According to ML-HSEsol, PbTm3Zn12Te16 (I-4m2) (remark: 4f levels left out) has a predicted bandgap of 0.39 eV.